Estimated by a model fitted to DFT

formula & theory & remark & result \\
\hline
P63/mmc Mg(0001)/Pm-3m SrTiO3(110) stack & estimated r2SCAN+rVV10 & this method failed a lab check: work of separation & separation work 1.18 J/m² \\
P63/mmc Co(10-11)/Pnma BaCl2(001) stack & estimated r2SCAN+rVV10 & this method failed a lab check: work of separation & separation work 0.7 J/m² \\
Pm-3m NbO(100)/F-43m YPtSb(100) stack & estimated r2SCAN+rVV10 & this method failed a lab check: work of separation & separation work 2.24 J/m² \\
P63/mmc GaS(0001)/Fddd Ag2SeO4(001) stack & estimated r2SCAN+rVV10 & - & separation work 0.36 J/m² \\
Pbcn FeAl3Si2(001)/P63/mmc NbSe2(0001) stack & estimated r2SCAN+rVV10 & - & separation work 1.48 J/m² \\
P-3m1 HfTe2(0001)/Fm-3m Ag(110) stack & estimated r2SCAN+rVV10 & - & separation work 0.85 J/m² \\
Pm-3m LaPb3(110) on P21/m TiS3(001) & estimated r2SCAN+rVV10 & this method failed a lab check: work of separation & separation work 1.16 J/m² \\
I4/mmm TaNi2(110) on Im-3m K(111) & estimated r2SCAN+rVV10 & - & separation work 1.06 J/m² \\
I4/m CsAgO(110)/Cmc21 Ge2ON2(110) stack & estimated r2SCAN+rVV10 & - & separation work 0.99 J/m² \\
P42/mnm Ti2N(111)/P4/nmm ZrS(001) stack & estimated r2SCAN+rVV10 & - & separation work 2.33 J/m² \\
P63/mcm Zr5Ge3(10-10)/Fd-3m Si(110) stack & estimated r2SCAN+rVV10 & this method failed a lab check: work of separation & separation work 3.51 J/m² \\
Pm-3n V3Ge(110)/P4/mmm CoPt(001) stack & estimated r2SCAN+rVV10 & - & separation work 5.57 J/m² \\
Fm-3m RbBr(100)/F-43m BAs(100) stack & estimated r2SCAN+rVV10 & - & separation work 0.4 J/m² \\
Cmce Ga(111) on P4/mmm CuAu(001) & estimated r2SCAN+rVV10 & - & separation work 2.74 J/m² \\
Sc(0001)/MnP-structured NiSi(111) & estimated r2SCAN+rVV10 & this method has passed no lab check, and failed one on pairs that react & ideal work of separation (W_sep) 4 J/m² \\
I41md TaP(001)/Pm-3m TiRe(110) stack & estimated r2SCAN+rVV10 & - & separation work 5.25 J/m² \\
I41/amd Sn(101)/Fm-3m CaF2(111) stack & estimated r2SCAN+rVV10 & this method failed a lab check: work of separation & separation work 0.27 J/m² \\
P63/mmc NbSe2(0001)/Fm-3m ZrB12(111) stack & estimated r2SCAN+rVV10 & - & separation work 1.4 J/m² \\
Fm-3m YSb(100)/P63/mmc Dy(10-10) stack & estimated r2SCAN+rVV10 & - & separation work 1.5 J/m² \\
I4/mmm Dy2O2Te(101)/Pnnm Bi2O2S(011) stack & estimated r2SCAN+rVV10 & - & separation work 1.4 J/m² \\
P-3m1 ZrTe2(0001)/I4/mcm Ta5Si3(110) stack & estimated r2SCAN+rVV10 & - & separation work 1.76 J/m² \\
Im-3m Ta(110) on Fd-3m ZnGa2O4(100) & estimated r2SCAN+rVV10 & this method failed a lab check: work of separation & separation work 3.7 J/m² \\
F-43m InSb(100) on Pnma Ca2Ge(100) & estimated r2SCAN+rVV10 & - & separation work 1.36 J/m² \\
Pnnm PtGe2(110)/Fm-3m VH2(110) stack & estimated r2SCAN+rVV10 & - & separation work 1.9 J/m² \\